| formula | symmetry | system | functional | remark | result |
|---|---|---|---|---|---|
| (100)-oriented tetragonal ScGa(AsO4)2 surface | I-4m2, no. 119 | from the bulk band edges | ML-DFT-HSE06 | - | E_vac − E_CBM 4.24 eV |
| PdScF2 | Fm-3m | - | ML-DFT-r2SCAN | - | imaginary dielectric function ε_2 (interband only) at 1.5 eV 1.30 |
| Ca2CoF6 | C2/m | - | ML-r2SCAN+U | - | F_vib(298 K) 12 meV per atom |
| a-Si0.55Al0.45O0.47N0.87 | - | - | ML-r2SCAN with HSE06's shift | a learned potential made the glass; this method failed a lab check | index of refraction (n) for 633 nm light 1.905 |
| triclinic RaFe2O3(OH)2·9H2O | P-1, no. 2 | - | ML-r2SCAN+U | - | wavenumber of the most intense infrared band 3554 cm-1 |
| monoclinic Mg4Ga4GePt7 | Cm, no. 8 | - | ML-DFT-r2SCAN | - | cohesive energy per atom 4.59 eV atom⁻¹ |
| monoclinic Ba2MgRhO6 | P2_1/c, no. 14 | - | ML-DFT-r2SCAN | - | effective hole mass for density of states calculations 4.7 m_0 |
| hexagonal CrMn6B4 | P-6m2, no. 187 | - | ML-DFT-r2SCAN | - | imaginary dielectric function ε_2 (interband only) at 2 eV 25.5 |